crystal	theory	remark	bond length averaged over all bonds [angstrom]
melt-quenched amorphous Se73In15S12	ML-r2SCAN+rVV10	a learned potential made the glass	2.506
melt-quenched amorphous Al2O3-GeO2-Y2O3 (molar ratio 50.8:36.1:13.1)	ML-r2SCAN+rVV10	a learned potential made the glass	1.919
melt-quenched amorphous Hf0.77Lu0.23O0.75N0.75	ML-r2SCAN+rVV10	a learned potential made the glass	2.165
melt-quenched amorphous TiO2-SiO2-ZrO2 (molar ratio 43:32:25)	ML-r2SCAN+rVV10	a learned potential made the glass	1.906
melt-quenched amorphous S42Se31Ag27	ML-r2SCAN+rVV10	a learned potential made the glass	2.517
melt-quenched amorphous Si0.59B0.41O1.31N0.33	ML-r2SCAN+rVV10	a learned potential made the glass	1.557
melt-quenched amorphous SiO2-Lu2O3-GeO2 (molar ratio 59:20.5:20.5)	ML-r2SCAN+rVV10	a learned potential made the glass	1.923
a-Ca46As39Ti15	ML-r2SCAN+rVV10	a learned potential made the glass	3.031
melt-quenched amorphous Sb35Te31Ga17Si17	ML-r2SCAN+rVV10	a learned potential made the glass	2.684
melt-quenched amorphous In2O3-SnO2-Ga2O3-GeO2 (molar ratio 31.2:37.7:13.8:17.4)	ML-r2SCAN+rVV10	a learned potential made the glass	2.054
melt-quenched amorphous SiO2-La2O3-HfO2 (molar ratio 74.7:14.9:10.3)	ML-r2SCAN+rVV10	a learned potential made the glass	2.003
melt-quenched amorphous HfO2-SiO2-Y2O3-ZnO (molar ratio 76.4:11.5:4.7:7.3)	ML-r2SCAN+rVV10	a learned potential made the glass	2.086
amorphous Hf77O23 at 2.285 g/cm³	ML-r2SCAN+rVV10	a learned potential made the glass	2.486
amorphous P66Bi34 oxide	ML-r2SCAN+rVV10	a learned potential made the glass	1.901
melt-quenched amorphous Te57Mo26Al11P6	ML-DFT-r2SCAN	a learned potential made the glass	2.661
melt-quenched amorphous Sb47In28Se25	ML-r2SCAN+rVV10	a learned potential made the glass	2.828
melt-quenched amorphous HfO2-Al2O3 (molar ratio 88.3:11.7)	ML-r2SCAN+rVV10	a learned potential made the glass	2.060
melt-quenched amorphous GeO2-Al2O3 (molar ratio 77.3:22.7)	ML-r2SCAN+rVV10	a learned potential made the glass	1.780
melt-quenched amorphous Si0.95B0.05O1.18N0.53	ML-r2SCAN+rVV10	a learned potential made the glass	1.653
a-Co62Fe25B13	ML-DFT-r2SCAN	a learned potential made the glass	2.465
melt-quenched amorphous Ta2O5-TiO2-La2O3 (molar ratio 29.5:56.1:14.4)	ML-r2SCAN+rVV10	a learned potential made the glass	2.101
melt-quenched amorphous ZrO1.85N0.1	ML-r2SCAN+rVV10	a learned potential made the glass	2.138
melt-quenched amorphous Si0.73Ba0.21Al0.06O0.46N0.86	ML-r2SCAN+rVV10	a learned potential made the glass	2.118
amorphous N55Ti40Co5 oxide	ML-r2SCAN+rVV10	a learned potential made the glass	1.817